1. Y9Mg4Fe8Pt12 (Immm, #71): ML-r2SCAN meta-GGA plasma frequency 2.3 eV